Neural-network predictions.

Ga2AsSb(110)–Ta5Sb4 interface | ML-r²SCAN with HSE06 band edges (remark: this method failed a lab check) | electron injection barrier 0.23 eV
KCuLaSe3 (P2_1/m) | ML-HSE06 | predicted E_g 0.00 eV
Li2PbCdO4 (I-42m) | ML-r²SCAN | electron effective mass 0.29 m₀
interface between Ag(111) and PdSi(011) | ML-r²SCAN+rVV10 (remark: this method failed a lab check) | interfacial work of separation 2.15 J/m²